Rough figures, taken from calculations and perturbed at random.

Turning to a nearest-neighbor W$_{\mathrm{In}}$–v$_{\mathrm{In}}$ pair in indium gallium zinc oxide (InGaZnO$_{4}$) (P2/m, ordered alloy phase) (remark: the host may rearrange around v_In(0)), the approximate HSE06 association energy (> 0 is attractive) for neutral defects amounts to 6.89 eV.
Entry for a nearest-neighbor Mg$_{\mathrm{Zn}}$–H$_{\mathrm{i}}$ pair in zinc monoxide (ZnO): approximate HSE06 association energy (> 0 is attractive) for neutral defects = about 0.0 eV.
Here the association energy (> 0 is attractive) for neutral defects for a nearest-neighbor As$_{\mathrm{Ga}}$–C$_{\mathrm{As}}$ pair in gallium monoarsenide (GaAs) is given by approximate HSE06 as about 1.21 eV.
Note that the approximate HSE06 association energy (> 0 is attractive) for neutral defects for a nearest-neighbor C$_{\mathrm{N}}$–Y$_{\mathrm{Al}}$ pair in aluminium nitride (AlN) is about 0.8 eV.
For a nearest-neighbor Cl$_{\mathrm{O}}$–H$_{\mathrm{i}}$ pair in monoclinic zirconium(IV) oxide, the association energy (> 0 is attractive) for neutral defects at the approximate HSE06 level of theory is 2.44 eV.
Approximate HSE06 predicts the association energy (> 0 is attractive) for neutral defects for a nearest-neighbor Na$_{\mathrm{Sn}}$–H$_{\mathrm{i}}$ pair in α-tin(II) oxide to be about 1.32 eV.
For a nearest-neighbor Te$_{\mathrm{As}}$–Te$_{\mathrm{As}}$ pair in aluminium arsenide (AlAs) (remark: the host may rearrange around Te_As–Te_As(0)), the association energy (> 0 is attractive) for neutral defects expected from approximate HSE06 is about -0.26 eV.
In approximate HSE06, the association energy (> 0 is attractive) for neutral defects associated with a nearest-neighbor C$_{\mathrm{Ge}}$–In$_{\mathrm{Ge}}$ pair in germanium (Ge) is about 0.75 eV.
Using approximate HSE06, we find that the association energy (> 0 is attractive) for neutral defects for a nearest-neighbor N$_{\mathrm{O}}$–Ti$_{\mathrm{Hf}}$ pair in monoclinic hafnium(IV) oxide is about 0.56 eV.
The table lists the approximate HSE06 association energy (> 0 is attractive) for neutral defects for F on O's site next to interstitial H in bixbyite In2O3 (Ia-3) as about 0.16 eV.
When a nearest-neighbor Ca$_{\mathrm{Al}}$–v$_{\mathrm{Al}}$ pair in sapphire (aluminum(III) oxide) (remark: Ca_Al–v_Al(0) can rearrange into a lower defect; Ca_Al–v_Al can rearrange into a lower defect; v_Al can rearrange into a lower defect) is treated with approximate HSE06, the association energy (> 0 is attractive) for neutral defects is 1.1 eV.
The entry for a nearest-neighbor N$_{\mathrm{O}}$–F$_{\mathrm{i}}$ pair in indium gallium zinc oxide (InGaZnO$_{4}$) (P2/m, ordered alloy phase) (remark: N_O–F_i(0) can rearrange into a lower defect; the host may rearrange around N_O–F_i(0); N_O–F_i can rearrange into a lower defect; F_i can rearrange into a lower defect) records the approximate HSE06 association energy (> 0 is attractive) for neutral defects as 0.8 eV.
The value we adopt for the approximate HSE06 association energy (> 0 is attractive) for neutral defects of Cl on O's site next to interstitial H in Cu2O (Pn-3m) is about 1.86 eV.
In the approximate HSE06 description of a nearest-neighbor Si$_{\mathrm{Al}}$–v$_{\mathrm{Al}}$ pair in aluminium arsenide (AlAs) (remark: Si_Al–v_Al can rearrange into a lower defect; v_Al can rearrange into a lower defect), the association energy (> 0 is attractive) for neutral defects is 1.94 eV.
As for a nearest-neighbor Si$_{\mathrm{Ge}}$–Si$_{\mathrm{Ge}}$ pair in germanium (Ge), the association energy (> 0 is attractive) for neutral defects with approximate HSE06 comes out at about -0.1 eV.
Our approximate HSE06 estimate of the association energy (> 0 is attractive) for neutral defects for a nearest-neighbor B$_{\mathrm{Ga}}$–Cd$_{\mathrm{Ga}}$ pair in gallium mononitride (GaN) is 0.4 eV.
Our approximate HSE06 estimate of the association energy (> 0 is attractive) for neutral defects for a nearest-neighbor Li$_{\mathrm{Al}}$–Zn$_{\mathrm{Al}}$ pair in aluminium nitride (AlN) is -0.09 eV.
The predicted association energy (> 0 is attractive) for neutral defects for a nearest-neighbor Sb$_{\mathrm{Sn}}$–Sb$_{\mathrm{Sn}}$ pair in rutile tin(IV) oxide, using approximate HSE06, is about 0.00 eV.
